ML-r²SCAN gives ScTaCo (Pmmn) a Young's modulus E of 138 GPa.
ML-r2SCAN+D4 gives Ti2Se5 (titanium selenide) (Cmc21) a Young's modulus E of 45.4 GPa.
ML-r²SCAN gives Zr5V2Cd10Pb4Au8 (P63/mmc) a Young's modulus E of 93 GPa.
ML-PBEsol predicts that intermetallic Tc2AlZn (C2/m) has a Young's modulus E of 237 GPa.
ML-r2SCAN+U gives Mn3BeZn2Sn3O12 (P4122) a Young's modulus E of 164 GPa.
ML-r²SCAN gives Nb2Pd3Au (P4mm) a Young's modulus E of 175 GPa.
ML-r²SCAN gives intermetallic Sr4Ca3Rh2 (C2/m) a Young's modulus E of 25.2 GPa.
ML-r²SCAN predicts that CaMgBeB5 (calcium magnesium beryllium boride) (P4/mnc) has a Young's modulus E of 264 GPa.